Properties predicted by machine learning for possibly hypothetical materials (not simulated directly):

With ML-DD-RSH-CAM, we obtain for a Fe vacancy (V_Fe) in AgFe₂S₃ (space group Cmce) (remark: further charges may be stable) a transition level above valence band (0/-1) of 1.16 eV.

Calculations on a Bi-for-O substitution (Bi_O) in InOF (space group R3̄) with ML-r2SCAN with HSE06 band edges (remark: further charges may be stable) yield a transition level above valence band (0/-1) of 3.12 eV.

Calculations on In on the Si site (In_Si) in In₂SiO₅ (space group Pnnm) with ML-DFT-HSE06 (remark: further charges may be stable) yield a transition level above valence band (0/-1) of 1.22 eV.

With ML-r2SCAN+rVV10 with HSE06 band edges, we obtain for a Li-for-Ca substitution (Li_Ca) in SrCaSe₂ (space group P4/nmm) (remark: further charges may be stable) a transition level above valence band (0/-1) of 0.43 eV.

Calculations on a C-for-P substitution (C_P) in Li₄SrP₂ (space group R3̄m) with ML-DFT-HSE06 (remark: further charges may be stable) yield a transition level above valence band (0/-1) of 0.91 eV.

Calculations on a Li vacancy (V_Li) in Li₃Ga₃Te₄Se₂ (space group C2) with ML-DD-RSH-CAM (remark: further charges may be stable) yield a transition level above valence band (0/-1) of 0.43 eV.

With ML-r2SCAN+rVV10 with HSE06 band edges, we obtain for a Cu vacancy (V_Cu) in CuBSe₂ (space group I4̄2d) (remark: further charges may be stable) a transition level above valence band (0/-1) of 0.06 eV.

With ML-DD-RSH-CAM, we obtain for a Si-for-N substitution (Si_N) in C₁₄H₁₃N₅OZn (space group P1̄) (remark: further charges may be stable) a transition level above valence band (0/-1) of 3.37 eV.

Calculations on Mg vacancy in MgBe2Sb2 (space group P-3m1) with ML-r2SCAN+rVV10 with HSE06 band edges (remark: further charges may be stable) yield a transition level above valence band (0/-1) of 0.00 eV.

With ML-r2SCAN with HSE06 band edges, we obtain for a C-for-N substitution (C_N) in Li₃BN₂ (space group P2₁/c) (remark: further charges may be stable) a transition level above valence band (0/-1) of 1.80 eV.

With ML-r2SCAN+rVV10 with HSE06 band edges, we obtain for Li on Zn's site in MgZn2Te3 (space group Cc) (remark: further charges may be stable) a transition level above valence band (0/-1) of 0.11 eV.

With ML-r2SCAN with HSE06 band edges, we obtain for a H interstitial defect (Hᵢ) in Bi₁₄Mo₅O₃₆ (space group C2) (remark: further charges may be stable) a transition level above valence band (0/-1) of 3.22 eV.